Approximate values: calculated results with some random noise added.

For the binding energy (> 0 is attractive) for N$_{O}$[+4] + V$_{Sc}$[0] → (N$_{O}$–V$_{Sc}$)[+4] of N on O's site next to a vacancy of Sc in cubic Sc2O3 (Ia-3), approximate HSE06 yields 4.55 eV.
For reference, the approximate PBE0 binding energy (> 0 is attractive) for Ti$_{Hf}$[+1] + Li$_{i}$[+1] → (Ti$_{Hf}$–Li$_{i}$)[+2] for Ti on Hf's site next to interstitial Li in monoclinic HfO2 (P21/c) is about 0.3 eV.
The binding energy (> 0 is attractive) for E$_F$ at the CBM for a Hf substitutional on In neighboring a Si substitutional on In in cubic In$_2$O$_3$, according to approximate HSE06, is about 0.0 eV.
For a H interstitial neighboring a H interstitial in wurtzite GaN (P6$_3$mc), the approximate r2SCAN binding energy (> 0 is attractive) for H$_{i}$[+1] + H$_{i}$[+1] → (H$_{i}$–H$_{i}$)[+2] is about -0.1 eV.
Approximate r2SCAN | Al on Zn's site next to Al on Zn's site in zinc-blende ZnS (F-43m) | binding energy (> 0 is attractive) for Al$_{Zn}$[+1] + Al$_{Zn}$[+1] → (Al$_{Zn}$–Al$_{Zn}$)[+2] | -0.44 eV
Approximate HSE06 binding energy (> 0 is attractive) for B$_{Si}$[-1] + Mg$_{Si}$[-2] → (B$_{Si}$–Mg$_{Si}$)[-3] for a B substitutional on Si neighboring a Mg substitutional on Si in beta-Si$_3$N$_4$: -1.21 eV.
For a N substitutional on O neighboring a vacancy on the O sublattice in HfO$_2$ (Pca2$_1$) (remark: N_O–v_O(+6) may not be converged; a level of N_O–v_O may be missing), we find the approximate r2SCAN binding energy (> 0 is attractive) for N$_{O}$[+4] + V$_{O}$[+2] → (N$_{O}$–V$_{O}$)[+6] to be about -0.13 eV.
Evaluating the binding energy (> 0 is attractive) for Ge$_{Al}$[-1] + Zr$_{Al}$[0] → (Ge$_{Al}$–Zr$_{Al}$)[-1] for a Ge substitutional on Al neighboring a Zr substitutional on Al in sapphire (Al$_2$O$_3$) with approximate r2SCAN gives 1.0 eV.
